Estimates for ideal, clean interfaces

We ran ML-predicted r²SCAN+rVV10 on R-3m NiBr2(0001) on Pnnm FeSe2(010) and found that its work of separation is 0.3 J/m².

We ran ML-predicted r²SCAN+rVV10 on R3m InSe(0001) on R-3m CuCrO2(1-102) and found that its work of separation is 0.4 J/m².

We ran ML-predicted r²SCAN+rVV10 on P6₃/mmc PdTe(101̄1)/P6₃/mmc Zn(0001) and found that its work of separation is 1.4 J/m².

When P6₃mc AlN(112̄0)/R3̄ MgPdF₆(011̄2) is calculated with ML-predicted r²SCAN+rVV10, the work of separation is 2.3 J/m².

When I4/m Nb₅Se₄(100)/Cmc2₁ Sr₂Nb₂O₇(010) is calculated with ML-predicted r²SCAN+rVV10 (remark: this method failed a lab check: work of separation), the work of separation is 0.2 J/m².

We ran ML-predicted r²SCAN+rVV10 on Pm3̄m ScPd₃(110)/Pm3̄m YPt₃(100) and found that its work of separation is 4.2 J/m².

When Pnma MoGe2(001) on Fm-3m Pd(111) is calculated with ML-predicted r²SCAN+rVV10, the work of separation is 3.8 J/m².

When P4/mmm FeNi(001) on R-3 BiI3(01-12) is calculated with ML-predicted r²SCAN+rVV10 (remark: this method failed a lab check: work of separation), the work of separation is 1.5 J/m².

When P6₃/mmc NiAs(101̄0)/Pna2₁ ZnGeN₂(010) is calculated with ML-predicted r²SCAN+rVV10 (remark: this method failed a lab check: work of separation), the work of separation is 1.2 J/m².

When P21/m Pt6Si5(001) on C2/m NbSb2(10-1) is calculated with ML-predicted r²SCAN+rVV10, the work of separation is 1.9 J/m².

When Fm-3m Ir(111) on P4/mbm Ta3B2(111) is calculated with ML-predicted r²SCAN+rVV10, the work of separation is 5.5 J/m².

When R3̄m PtCoO₂(112̄0)/P3̄m1 SiTe₂(0001) is calculated with ML-predicted r²SCAN+rVV10, the work of separation is 1.3 J/m².

We ran ML-predicted r²SCAN+rVV10 on P4/mmm TiAl(001)/P6₃/mmc Ti(101̄1) and found that its work of separation is 4.5 J/m².

When Fm3̄m NiSi₂(110)/I4/m Nb₅Te₄(100) is calculated with ML-predicted r²SCAN+rVV10, the work of separation is 0.6 J/m².

We ran ML-predicted r²SCAN+rVV10 on Im3̄m Ta(100)/I4₁/a SrZnF₄(001) (remark: this method failed a lab check: work of separation) and found that its work of separation is 1.7 J/m².

When I4̄2d AgAlSe₂(103)/F4̄3m CuI(110) is calculated with ML-predicted r²SCAN+rVV10, the work of separation is 0.4 J/m².

When Fm3̄m SrS(100)/I4₁/amd Mg₂NF(101) is calculated with ML-predicted r²SCAN+rVV10, the work of separation is 0.5 J/m².

We ran ML-predicted r²SCAN+rVV10 on Pm3̄m TmTl(110)/Pnma Ca₂Si(011) (remark: this method failed a lab check: work of separation) and found that its work of separation is 1.4 J/m².

When Pm3̄m TbHg(110)/I4̄2d CuAlTe₂(110) is calculated with ML-predicted r²SCAN+rVV10 (remark: this method failed a lab check: work of separation), the work of separation is 1.4 J/m².

We ran ML-predicted r²SCAN+rVV10 on Fd3̄m YNi₂(110)/P6₃/mmc Ru(101̄1) and found that its work of separation is 4.6 J/m².

We ran ML-predicted r²SCAN+rVV10 on Fm3̄m Ag(111)/P4̄m2 InGaP₂(100) [zincblende (110)] (remark: this method failed a lab check: work of separation) and found that its work of separation is 1.2 J/m².

We ran ML-predicted r²SCAN+rVV10 on P2₁/c Co₂Al₉(001)/Immm RbO(001) (remark: this method failed a lab check: work of separation) and found that its work of separation is 0.3 J/m².

We ran ML-predicted r²SCAN+rVV10 on P6₃/mmc Ti₃SiC₂(0001)/P3̄m1 HfTe₂(0001) and found that its work of separation is 1.9 J/m².

When P2/c ZnWO4(010) on Immm Li2PdO2(011) is calculated with ML-predicted r²SCAN+rVV10, the work of separation is 0.9 J/m².